Estimates, from a fitted model

Columns: ML-estimated Debye temperature [K]; ML-estimated modulus of rigidity [GPa]; ML-estimated highest zone-center phonon frequency [meV]; ML-estimated Young's modulus E [GPa]
EuPAu3 154 27.0 27.1 72
ZnCs9Sb3Se10 124 7.2 29.4 18.7
Al2BY 489 61 78.1 150
Rh4Sn13Ho3 247 42.4 26.5 111
Nb4PPd 365 94 46.8 256
SnNi3N 286 53 67.4 142
CdFe3N 390 82 70.9 214
In2Zn3Ge3P8 381 44.2 47.8 112
PdMgSi 355 45.3 45.4 122
Mn4EuAl8 464 70 48.3 165
V2Sc 276 26.5 37.6 68
Y2Ge4Mo3 387 79 38.0 205
SrFe4Bi12 157 22.9 20.8 60
Cr6TaSi6 645 136 58.1 330
MnGe2 390 60 32.0 151
Os3Eu2C5 322 89 112 220
HgGaInS4 220 20.0 45.6 52
Bi2Ru2Sm 189 36.1 28.3 97
BaGe2Al9 368 35.3 43.2 89
Fe0.52Cu0.48 368 56 32.8 149
RbGe2Pd4 196 24.8 30.8 68
RhInV2 340 67 31.8 177
In4IrCa 231 38.3 25.6 97
Nd0.9Eu0.1 148 15.3 15.0 38.1
Ce3Ga5Fe 257 39.2 30.7 101
CdSnSb2 197 18.5 23.6 48.3
RuSc2B6 852 185 110 432
AuCeSi 250 44.7 36.8 117
Ti2Sr2Sb2OH2 256 36.3 144 90
AlGeMo 450 102 48.3 253
Li3Zn2TaO6 465 61 91.9 154
Er0.3Sc2.7InS 330 48.1 45.7 122